Surrogate-model predictions

Na on Hf's site next to Si on Hf's site in ferroelectric orthorhombic HfO2 was studied in ML-estimated HSE06, where its binding energy of the pair in charge state 0 equals 1.49 eV.
Within ML-estimated HSE06, a complex of a F interstitial and an extra, interstitial Ga atom in wurtzite GaN (P63mc) is found to have a fixed-charge binding energy (q = +2) of 2.25 eV.
The K_Si-Zn_Si pair in silicon was studied in estimated HSE06, where its binding energy of the pair in charge state +1 equals 2.45 eV.